# Neural-network predictions

ML-PBE0 gives tetragonal Rb3TaO4 (space group I-42m, No. 121) an estimated band gap of 5.44 eV.
ML-HSE gives monoclinic LiMg2BaS4 (space group P2/m, No. 10) an estimated band gap of 0.31 eV.
ML-HSE predicts that tetragonal BaCa4Cu2N4 (space group P4/ncc, No. 130) has an estimated band gap of 1.21 eV.
ML-HSE predicts that orthorhombic Al2Se2Te (space group Imm2, No. 44) has an estimated band gap of 2.41 eV.